Predictions of a model fitted to DFT for materials that may not exist (not simulated directly).

We ran ML-HSE06 on Nd4Cu(TeO3)5Br3 (space group C2) (remark: 4f levels left out) and found that its estimated band gap is 2.93 eV.
When PbZrO3/PbZr0.5Sn0.5O3 on Ba0.5Pb0.5Zr0.25Sn0.75O3(001) is calculated with an ML model of a dielectric-dependent hybrid + SOC (remark: this method failed a lab check), the hole barrier from the first layer into the second is 0.15 eV.
We ran ML-HSE06 on YAgCr2O8 (space group I-4m2) and found that its electronic permittivity is 4.31.
We ran ML-r2SCAN+rVV10 with HSE06 band edges on the Sn(100)–Sr2TiO4(001) interface and found that its electron barrier is 0.33 eV.
We ran ML-r²SCAN on Sr3Ca3Ge2N (space group C2) and found that its shear modulus is 30.6 GPa.
We ran ML-r²SCAN on the (0 1 0) face of Cs2Al2Tl2Sb5F19 (space group Pnma) (from the bulk band edges) and found that its ionization potential is 5.88 eV.
We ran ML-r2SCAN with HSE06 band edges on V_Zn in Zn2SiO4 (space group Cmc2_1) (in the growth that favours it most) (remark: further charges may be stable) and found that its formation energy with Fermi level in mid gap is 2.62 eV.
We ran ML-r2SCAN+U+rVV10 on RaCa2Cu6O9 (space group I4/mmm) and found that its hole mass is 0.87 m_e.
When Mg7Mo(O2)8 (space group I4/mmm) is calculated with ML-HSE06, the estimated band gap is 3.30 eV.
We ran ML-HSE06 on Co5Ni2IrPt4 (space group P4/mmm) and found that its estimated band gap is 0.00 eV.
When monolayer WSSe (Se side down) supported on Ag(111) is calculated with ML-r2SCAN+rVV10, the unrelaxed work of separation is 0.61 J/m².
We ran ML-r2SCAN and r2SCAN+rVV10 on Ba6Zr3FeTe13 (space group P-1) and found that its electronic permittivity is 10.1.
When the ScNbO4(010)/YBO3(100) heterojunction is calculated with ML-r2SCAN+rVV10 with HSE06 band edges, the valence offset (film less substrate) is -0.16 eV.
We ran ML-HSE06 on SrB2S4 (space group Cc) and found that its electronic permittivity is 4.44.
We ran an ML model of a learned potential on amorphous Sb8S5Se75Te12 and found that its density is 4.50 g/cm³.
We ran ML-r2SCAN+rVV10 with HSE06 band edges on the LuNiSb(100)/WSe2(0001) heterojunction and found that its valence offset (film less substrate) is 1.08 eV.
We ran ML-r²SCAN on Mo4HfC5 (space group R-3m) and found that its shear modulus is 222 GPa.
We ran ML-r²SCAN on the (11-20) surface of Y3BiO6 (space group R-3) and found that its surface energy is 0.96 J/m2.
When monolayer ZrS2 supported on Td-WTe2 is calculated with ML-r2SCAN+rVV10 with HSE06 band edges (remark: this method failed a lab check), the electron barrier is 0.26 eV.
We ran ML-r2SCAN+rVV10 on the Pd(111)–Ti-ended Ti2SnC(0001) interface (remark: this method failed a lab check) and found that its work of separation is 5.64 J/m².
When amorphous La57Zr19Al19Si5 oxide is calculated with ML-r²SCAN (remark: a learned potential made the glass), the static dielectric constant is 21.4.
We ran ML-r2SCAN+rVV10 on LiCaP (space group P-62m) (at 300 K) and found that its isotopically pure lattice thermal conductivity is 6.5 W/(m K).
We ran ML-r2SCAN with HSE06 band edges on Vac_Zr in CaZrV2O8 (space group I-4m2) (in the growth that favours it most) (remark: further charges may be stable) and found that its formation energy with Fermi level in mid gap is 7.00 eV.
We ran ML-r2SCAN+rVV10 on ScCr3As3 (space group P3m1) and found that its estimated band gap is 0.00 eV.